Rough figures, taken from calculations and perturbed at random

Compound & Space group & System & Method & Remark & Result \\
\hline
wurtzite GaN & - & complex of a S_N substitution and Zn replacing a Ga atom & approximate HSE06 & - & pair binding energy (S_N(+1) + Zn_Ga(-1) → S_N–Zn_Ga(0)) 0.43 eV \\
beta-Ga2O3 & C2/m & Cl_O-Ge_Ga complex & approximate HSE06 & - & binding energy (positive if they attract) (between neutral defects) -0.45 eV \\
anatase TiO2 & - & Ti-site Hf with an adjacent Ti vacancy [-4] & approximate r2SCAN & The r2SCAN search in 216 sites also met a path whose top is at only about 2.3 eV & activation energy for migration (within the (1 0 -1) plane) 3 eV \\
sapphire (Al2O3) & - & O monovacancy as a nearest neighbour of the V_Al defect & approximate HSE06 & v_Al can rearrange into a lower defect & binding energy (positive if they attract) (v_Al(-1) + v_O(+2) → v_Al–v_O(+1)) 3.02 eV \\
monoclinic HfO2 & P21/c & Ca on Hf's site & approximate HSE06 & the host may rearrange around Ca_Hf(0) & transition level above valence band (0/-2) 1.14 eV \\
rhombohedral YOF & - & interstitial Fe atom in the +1 charge state, unpaired electrons: 3 & approximate r2SCAN & - & kinetic barrier to long-range diffusion (within the (0 0 1) plane) 2.3 eV \\
rutile SnO2 & - & substitutional F on the O sublattice next to N on the O site & approximate HSE06 & - & energy of the +1/0 transition above the valence band top 1.81 eV \\
hafnon, HfSiO4 & - & O vacancy paired with the O vacancy & approximate HSE06 & - & E_C − ε(-3/-4) 0.62 eV \\
ZrO2 & P21/c & In migration by the vacancy mechanism, monoclinic, on Zr's site, paired with a vacancy of Zr, charge -5 & approximate r2SCAN & The guest and the vacancy have formal charges of one sign, so they may repel, and be kept together only by the definition & rate-limiting migration barrier (along [0 0 1]) 1.96 eV \\
3C-SiC & - & substitutional O on the C sublattice next to a vacant C site & approximate HSE06 & - & energy gain upon O_C(+2) + v_C(+1) → O_C–v_C(+3) -0.06 eV \\
α-quartz SiO2 & - & As on Si's site next to B on Si's site & approximate HSE06 & - & binding energy of the pair in charge state 0 1.68 eV \\
bixbyite In2O3 & - & Ge occupying one In site next to substitutional Ge on the In site & approximate HSE06 & - & fixed-charge binding energy for Ge_In(+1) + Ge_In(+1) → Ge_In–Ge_In(+2) -0.73 eV \\